Machine-learning estimates, not calculations

R-3m Ba3As2O8(0001) on P63/mmc Na3P(10-10) was studied in surrogate r2SCAN+rVV10, where its W_sep equals 0.63 J/m².